Estimated by a model fitted to DFT

## hexagonal HfB₂(10-11)/cubic BaNbO₃(100)
ML-estimated r²SCAN+rVV10 results
work of separation: 2.56 J/m²

## hexagonal TaB₂(10-12)/cubic K₂O(110)
ML-estimated r²SCAN+rVV10 results
remark: this method failed a lab check: work of separation
work of separation: 2.14 J/m²